These calculated values have been blurred a little, so none is exact

Calculations on the Al_Hf-Ta_Hf complex in polar orthorhombic HfO2 with approximate HSE06 (remark: some electrons of Al_Hf–Ta_Hf(-5) may be the host's own; Al_Hf–Ta_Hf(-5) may not be converged; some electrons of Ta_Hf(-4) may be the host's own) yield a binding energy (attraction positive) for Al_Hf(-1) + Ta_Hf(-4) → Al_Hf–Ta_Hf(-5) of -0.18 eV.